VZnTeO$_6$ (C2/c, No. 15), at 300 K / ML-r²SCAN / isotope-pure lattice thermal conductivity (LTC): 3.6 W/(m·K)
Fe$_3$ThP$_4$ (R3m, No. 160) / ML-r2SCAN+rVV10 / estimated bandgap: 0.00 eV
Hf$_6$Sc$_2$Ba$_9$O$_{23}$F$_2$ (I$\bar{4}$m2, No. 119), Mg atom occupying an O lattice site / ML-DD-RSH-CAM (remark: further charges may be stable) / trap level E$_t$ − E$_v$ (-1/0): 5.54 eV
chromium trioxide (CrO$_3$) (Cc, No. 9) / ML-G0W0 with spin-orbit coupling / estimated bandgap: 3.93 eV